ML estimates for possibly hypothetical materials (not simulated directly)

compound	symmetry	system	theory	remark	acceptor ionization energy (-/0) [eV]
BeSiP2	No. 122	oxygen dopant on a phosphorus site	ML-HSE06	further charges may be stable	1.66
SmOF	R-3m	C on O's site	ML-r2SCAN with HSE06 band edges	further charges may be stable; 4f levels left out	3.36